Within ML-r2SCAN, tetragonal BaCa2I2Br4 in P42/mmc, no. 131 is found to have an effective mass of holes of 1.6 m₀.
NaLiGa10S16 in F-43m was studied in ML-r2SCAN, where its effective mass of holes equals 1.6 m₀.
monoclinic YSiO2N in C2/c, no. 15 was studied in ML-r2SCAN, where its effective mass of holes equals 2.8 m₀.
Within ML-r2SCAN, monoclinic K3Cr11S18 in C2/m, no. 12 is found to have an effective mass of holes of 5 m₀.